Output of a DFT surrogate

Ga1 Hf1 Ni5 Rh2 in Cmmm, orthorhombic | ML-DFT-r2SCAN | cohesive energy including spin-orbit coupling: 5.08 eV per atom
Ag6 Ca1 O12 in C2, monoclinic | ML-DFT-r2SCAN | cohesive energy including spin-orbit coupling: 3.24 eV per atom
Ga4 La2 Pt1 Ru3 in P-4m2, tetragonal | ML-DFT-r2SCAN | cohesive energy including spin-orbit coupling: 4.86 eV per atom
Ca1 Co1 Rh4 in Pmma, orthorhombic | ML-DFT-r2SCAN | cohesive energy including spin-orbit coupling: 4.72 eV per atom
Ga2 In3 Ir2 Pt20 Zn3 in I4₁md, tetragonal | ML-DFT-r2SCAN | cohesive energy including spin-orbit coupling: 4.78 eV per atom
Ir2 Mg5 Sr1 in Immm, orthorhombic | ML-DFT-r2SCAN | cohesive energy including spin-orbit coupling: 3.17 eV per atom
Ca2 Mo1 O5 in P2₁/c, monoclinic | ML-DFT-r2SCAN | cohesive energy including spin-orbit coupling: 5.82 eV per atom
O3 Rb1 Sn1 Tl1 in Cmcm, orthorhombic | ML-DFT-r2SCAN | cohesive energy including spin-orbit coupling: 3.78 eV per atom
Ag4 Rh21 Si18 Zr8 in C2/c, monoclinic | ML-DFT-r2SCAN | cohesive energy including spin-orbit coupling: 5.82 eV per atom
Cu7 Fe15 Ir1 Y5 in Cmme, orthorhombic | ML-DFT-r2SCAN | cohesive energy including spin-orbit coupling: 4.50 eV per atom
Co1 Si3 Sr1 in I4mm, tetragonal | ML-DFT-r2SCAN | cohesive energy including spin-orbit coupling: 4.41 eV per atom
As3 La2 Pd4 Sb1 in P-4m2, tetragonal | ML-DFT-r2SCAN | cohesive energy including spin-orbit coupling: 4.51 eV per atom
Ag1 Ba6 In1 Pt1 in P312, trigonal | ML-DFT-r2SCAN | cohesive energy including spin-orbit coupling: 2.89 eV per atom
Bi2 Cu1 F8 in C2/m, monoclinic | ML-r2SCAN+rVV10 | cohesive energy including spin-orbit coupling: 3.65 eV per atom
Au3 Ir5 in P4/mmm, tetragonal | ML-DFT-r2SCAN | cohesive energy including spin-orbit coupling: 5.17 eV per atom
Au1 Ir2 Mg1 Sc4 in R-3m, rhombohedral | ML-DFT-r2SCAN | cohesive energy including spin-orbit coupling: 5.07 eV per atom
CrMnRh2 in Pmmm | ML-DFT-r2SCAN | cohesive energy including spin-orbit coupling: 4.61 eV per atom
Cu1 Ti1 Zn2 in Pmmn, orthorhombic | ML-DFT-r2SCAN | cohesive energy including spin-orbit coupling: 3.05 eV per atom
Nb5 Pt1 Ru6 in Immm, orthorhombic | ML-DFT-r2SCAN | cohesive energy including spin-orbit coupling: 6.52 eV per atom
Ir1 O2 Sr6 in C2/c, monoclinic | ML-r2SCAN+rVV10 | cohesive energy including spin-orbit coupling: 3.95 eV per atom
As3 Ba2 Mn1 in Cmcm, orthorhombic | ML-r2SCAN+rVV10 | cohesive energy including spin-orbit coupling: 3.92 eV per atom
Ag1 Am1 Pt12 Zn3 in P4/mmm, tetragonal | ML-DFT-r2SCAN | cohesive energy including spin-orbit coupling: 4.61 eV per atom
Ba1 Nb6 Ta1 in I4/mmm, tetragonal | ML-DFT-r2SCAN | cohesive energy including spin-orbit coupling: 5.68 eV per atom
Au5IrSn4 in Immm | ML-DFT-r2SCAN | cohesive energy including spin-orbit coupling: 3.70 eV per atom
La3Cd2Cu3Ru3Pt3 in R-3m | ML-DFT-r2SCAN | cohesive energy including spin-orbit coupling: 4.65 eV per atom
Ag3 Au13 Mn2 Yb6 Zr12 in Cmmm, orthorhombic | ML-DFT-r2SCAN | cohesive energy including spin-orbit coupling: 4.49 eV per atom
C2 Pt1 Sr2 in P-3m1, trigonal | ML-DFT-r2SCAN | cohesive energy including spin-orbit coupling: 5.27 eV per atom
Nb1 Ru1 Sn1 Ta1 in F-43m, cubic | ML-DFT-r2SCAN | cohesive energy including spin-orbit coupling: 6.01 eV per atom
Be3 Cr1 S1 Te3 in R3m, rhombohedral | ML-DFT-r2SCAN | cohesive energy including spin-orbit coupling: 3.45 eV per atom
Cr2PtAu2 in I4/mmm | ML-DFT-r2SCAN | cohesive energy including spin-orbit coupling: 4.11 eV per atom
Cu3 Ga1 La2 Sn4 in P-4m2, tetragonal | ML-DFT-r2SCAN | cohesive energy including spin-orbit coupling: 3.90 eV per atom
K1 Pa1 Pt1 Te3 in Cmcm, orthorhombic | ML-r2SCAN+rVV10 | cohesive energy including spin-orbit coupling: 4.25 eV per atom